Estimates, from a fitted model

For each compound: ML-estimated forbidden gap [eV]; ML-estimated formation enthalpy [eV/atom]; ML-estimated shear modulus [GPa]; ML-estimated atomic volume [Å³]
Sn2BiSe2Cl3 | 1.70 -0.72 12.2 28.1
Na2ZnGe1.97Sn0.03Se6 | 2.34 -0.71 11.7 26.1
RbZn2FeCl2O3 | 3.00 -1.74 15.7 20.0
La4Fe0.92Cd0.08Sb2S10 | 1.05 -1.63 25.1 23.3
K2GeSe3 | 2.28 -1.01 8.2 31.4
SnW2O7.76S0.24 | 3.63 -2.04 26.6 16.76
SrCdRuF8 | 2.63 -2.70 21.4 14.27
YGePO2 | 1.88 -2.24 49.5 16.26
Mo0.26W0.74S1.7Se0.3 (P63/mmc, #194) | 1.94 -0.89 42.0 18.17
BaAl5PO11 | 6.88 -3.37 63 12.13
Sm0.99Ta0.01N | 1.30 -1.74 99 15.91
P2IrO6 | 3.08 -1.93 31.5 13.02
Fe0.94Co0.06Se | 0.90 -0.36 20.8 18.83
Mo0.8K0.2P4 | 0.61 -0.31 48.6 18.18
Mg2CrInH2O6 | 3.20 -2.18 71 9.45
C0.9In0.1N | 4.42 0.46 11.7 15.18